Estimates, from a fitted model

For each compound: ML-estimated Debye characteristic temperature [K]; ML-estimated highest optical phonon frequency [meV]; ML-estimated mean atomic volume [Å³]; ML-estimated total thermal conductivity [W/(m K)]
La7GaPd2 | 159 19 31 1.06
Ba2ZnGe2 | 222 26 30 1.10
Ni4P2Pd | 347 50 11.7 14.0
Nd3Ge6Pd20 | 248 32 16.4 19.7
Sr2Ti2Ta2OF2 | 291 60 17.2 2.18
TaSe0.6Te1.4 | 164 31 25 4.29
CrGa12 | 265 30 17.3 19.5
ScAgSnO4 | 370 88 13.1 3.29
Sr9Cu6Sn3Se13S5 | 236 39 25 0.64
Rh0.9Ru0.1 | 462 29 13.8 95
HfTi2Ga4 | 365 36 16.5 19.8
DyCdSn | 240 21 25 6.4
Sr2CoNbO6 | 498 100 12.1 3.13
SiGeIr | 286 47 15.8 18.2
YSe13 | 167 35 28 0.77
AgSbMoTeO8 | 290 120 13.9 1.08